ML-HSE06+SOC gives the CdSe–Cd0.5625Hg0.4375Se heterointerface, coherently strained to (001)-oriented ZnSe (remark: this method failed a lab check) a valence-band offset (CdSe minus Hg0.4375Cd0.5625Se) of -0.29 eV.

ML-HSE06+SOC predicts that In0.375Ga0.625As/In0.9375Ga0.0625As on GaAs0.1875Sb0.8125(001) (remark: this method failed a lab check) has a valence-band offset (In0.375Ga0.625As minus In0.9375Ga0.0625As) of 0.13 eV.

ML-HSE06+SOC gives the Al0.1875In0.8125P–Hg0.0625Cd0.9375S0.3125Se0.6875 heterointerface, coherently strained to (001)-oriented InP (remark: this method failed a lab check) a valence-band offset (In0.8125Al0.1875P minus Hg0.0625Cd0.9375S0.3125Se0.6875) of 0.30 eV.

ML-HSE06+SOC gives the In0.125Al0.0625Ga0.8125As–Ga0.8125In0.1875P heterointerface, coherently strained to (001)-oriented GaP (remark: this method failed a lab check) a valence-band offset (In0.125Al0.0625Ga0.8125As minus In0.1875Ga0.8125P) of 0.65 eV.

ML-HSE06+SOC gives In0.9375Al0.0625As0.9375Sb0.0625/In0.0625Ga0.9375As0.3125Sb0.6875 on InP(110) (remark: this method failed a lab check) a valence-band offset (In0.9375Al0.0625As0.9375Sb0.0625 minus In0.0625Ga0.9375As0.3125Sb0.6875) of -0.38 eV.

ML-HSE06+SOC gives the MgTe0.0625Se0.9375–Ge0.125Si0.875 heterointerface, coherently strained to (001)-oriented InP (remark: this method failed a lab check) a valence-band offset (MgSe0.9375Te0.0625 minus Si0.875Ge0.125) of -1.56 eV.

ML-HSE06+SOC predicts that Al0.75Ga0.25As/Si on Si(001) (remark: this method failed a lab check) has a valence-band offset (Al0.75Ga0.25As minus Si) of 0.10 eV.

ML-HSE06+SOC predicts that the In0.625Al0.375As0.9375P0.0625–In0.1875Al0.75Ga0.0625As0.5Sb0.5 heterointerface, coherently strained to (001)-oriented In0.625Al0.375As (remark: this method failed a lab check) has a valence-band offset (In0.625Al0.375As0.9375P0.0625 minus In0.1875Al0.75Ga0.0625As0.5Sb0.5) of -0.31 eV.

ML-HSE06+SOC gives AlP0.3125Sb0.6875/In0.0625Al0.875Ga0.0625Sb on GaAs0.375Sb0.625(110) (remark: this method failed a lab check) a valence-band offset (AlP0.3125Sb0.6875 minus In0.0625Al0.875Ga0.0625Sb) of -0.49 eV.

ML-HSE06+SOC predicts that Hg0.5Zn0.375Mg0.125S/AlP on GaAs(110) (remark: this method failed a lab check) has a valence-band offset (Hg0.5Zn0.375Mg0.125S minus AlP) of -0.35 eV.

ML-HSE06+SOC predicts that In0.75Al0.25As/InAs0.8125Sb0.1875 on InP(001) (remark: this method failed a lab check) has a valence-band offset (In0.75Al0.25As minus InAs0.8125Sb0.1875) of -0.47 eV.

ML-HSE06+SOC predicts that the Ga0.8125Al0.1875N–In0.125Al0.5Ga0.375N heterointerface, coherently strained to (0001)-oriented GaN (remark: this method failed a lab check) has a valence-band offset (Al0.1875Ga0.8125N minus In0.125Al0.5Ga0.375N) of 0.04 eV.

ML-HSE06+SOC gives the In0.1875Ga0.8125As0.5625P0.4375–Ga0.6875Al0.3125P heterointerface, coherently strained to (001)-oriented AlP (remark: this method failed a lab check) a valence-band offset (In0.1875Ga0.8125As0.5625P0.4375 minus Al0.3125Ga0.6875P) of 0.69 eV.

ML-HSE06+SOC predicts that the Zn0.8125Mg0.1875O–Al0.8125In0.1875N heterointerface, coherently strained to (10−10)-oriented ZnO (remark: this method failed a lab check) has a valence-band offset (Mg0.1875Zn0.8125O minus In0.1875Al0.8125N) of 0.18 eV.

ML-HSE06+SOC gives the In0.1875Al0.0625Ga0.75As–Ni heterointerface, coherently strained to (001)-oriented GaAs0.875Sb0.125 (remark: this method failed a lab check) a valence-band offset (In0.1875Al0.0625Ga0.75As minus Ni) of 0.37 eV.

ML-HSE06+SOC predicts that Si0.0625Ge0.9375/Si0.375Ge0.625 on Ge(001) (remark: this method failed a lab check) has a valence-band offset (Si0.0625Ge0.9375 minus Si0.375Ge0.625) of 0.18 eV.

ML-HSE06+SOC predicts that the Ga0.875Al0.125As–AlP0.4375As0.5625 heterointerface, coherently strained to (110)-oriented GaAs (remark: this method failed a lab check) has a valence-band offset (Al0.125Ga0.875As minus AlAs0.5625P0.4375) of 0.67 eV.

ML-HSE06+SOC gives the In0.25Al0.5625Ga0.1875As–AlAs heterointerface, coherently strained to (001)-oriented InP (remark: this method failed a lab check) a valence-band offset (In0.25Al0.5625Ga0.1875As minus AlAs) of 0.17 eV.

ML-HSE06+SOC gives the Cd0.875Hg0.125Te–Al0.875Ga0.125As0.0625Sb0.9375 heterointerface, coherently strained to (001)-oriented CdTe (remark: this method failed a lab check) a valence-band offset (Hg0.125Cd0.875Te minus Al0.875Ga0.125As0.0625Sb0.9375) of -0.43 eV.

ML-HSE06+SOC gives the CdSe–MgTe0.5625S0.4375 heterointerface, coherently strained to (001)-oriented CdSe0.6875Te0.3125 (remark: this method failed a lab check) a valence-band offset (CdSe minus MgS0.4375Te0.5625) of 0.03 eV.

ML-HSE06+SOC gives the In0.5Al0.1875Ga0.3125As–Ga0.5In0.5As heterointerface, coherently strained to (001)-oriented GaAs (remark: this method failed a lab check) a valence-band offset (In0.5Al0.1875Ga0.3125As minus In0.5Ga0.5As) of -0.11 eV.

ML-HSE06+SOC gives the In0.0625Al0.3125Ga0.625P–AlP0.1875As0.8125 heterointerface, coherently strained to (001)-oriented GaAs (remark: this method failed a lab check) a valence-band offset (In0.0625Al0.3125Ga0.625P minus AlAs0.8125P0.1875) of 0.14 eV.

ML-HSE06+SOC predicts that InAs/In0.1875Ga0.8125Sb on InP(001) (remark: this method failed a lab check) has a valence-band offset (InAs minus In0.1875Ga0.8125Sb) of -0.78 eV.

ML-HSE06+SOC gives GaSb/In0.6875Ga0.3125As on Al0.3125Ga0.6875Sb(001) (remark: this method failed a lab check) a valence-band offset (GaSb minus In0.6875Ga0.3125As) of 0.43 eV.